Every entry in this file is a machine-learned estimate of what the listed functional would return, not a calculated or measured result. Some random noise has been added.

Density functional theory with ML-predicted HSE06 puts the complex binding energy (neutral defects, energy released on pairing) for a defect pair of carbon replacing oxygen and a titanium self-interstitial (C_O–Ti_i) in anatase titanium dioxide (I41/amd, #141) at about 4.4 eV.
Method: ML-predicted HSE06; property: pairing energy (positive if bound) for neutral defects; structure: vanadium in an interstitial position adjacent to a zirconium atom occupying an aluminum lattice site in rhombohedral LaAlO$_{3}$; value: 0.4 eV.
Q: What is the ML-predicted HSE06 association energy (isolated defects minus complex) for neutral defects for the tellurium–lithium complex (Te$_\text{N}$–Li$_\text{i}$) in β-Si$_3$N$_4$ (P6$_3$/m, #176)? A: -0.2 eV.
The ML-predicted HSE06 association energy (energy released on pairing, with all species neutral) for one Fe atom adsorbed on the sheet captured by the Mo monovacancy in ML MoTe2 is about 2.71 eV.
If you need the complex binding energy (positive if bound) for neutral pair from neutral constituents for P on O's site next to interstitial Co in tetragonal SrTiO3 (I4/mcm), ML-predicted HSE06 gives 2.8 eV.
